Surrogate-model predictions

| compound | method | remark | work of separation [J/m²] |
|---|---|---|---|
| Ba$_4$Sb$_2$O (001) (I4/mmm) on a ScAlO$_3$ (100) (Pnma) substrate | ML-r²SCAN+rVV10 | - | 0.68 |
| Pm-3m HfRu(100) on Pm-3m TbHg(100) | ML-r²SCAN+rVV10 | - | 3.66 |
| RuO$_2$ (101) (P4$_2$/mnm) on a Co (111) (Fm-3m) substrate | ML-r²SCAN+rVV10 | - | 3.04 |
| P6/mmm Li3N(10-10) on Pnma YCuS2(101) | ML-r²SCAN+rVV10 | - | 1.08 |
| Nb$_3$Sn (111) (Pm-3n) on a NbPd$_3$ (101) (I4/mmm) substrate | ML-r²SCAN+rVV10 | - | 4.4 |
| CuZn (110)/VB (101) | ML-r²SCAN+rVV10 | this method has passed no lab check, and failed one on pairs that react | 3.22 |
| Ni(111) on CaO(110) (rock salt structure) | ML-r²SCAN+rVV10 | this method failed a lab check: a work of adhesion's change between two substrates | 1.71 |
| Re (10-10) (P6$_3$/mmc) on a La$_4$Ti$_3$O$_{12}$ (01-12) (R-3) substrate | ML-r²SCAN+rVV10 | this method failed a lab check: work of separation | 1.7 |
| FeAl$_3$Si$_2$ (001) (Pbcn) on a NdZn (100) (Pm-3m) substrate | ML-r²SCAN+rVV10 | - | 3.04 |
| HfSi$_2$ (010) (Cmcm) on a Ni$_2$Si (001) (Pnma) substrate | ML-r²SCAN+rVV10 | - | 4.32 |
| ZrGe$_2$ (001) (Cmcm) on a CuAu (101) (P4/mmm) substrate | ML-r²SCAN+rVV10 | - | 2.11 |
| Y$_2$C (10-14) (R-3m) on a Pt$_2$Ge$_3$ (100) (Pnma) substrate | ML-r²SCAN+rVV10 | - | 2.74 |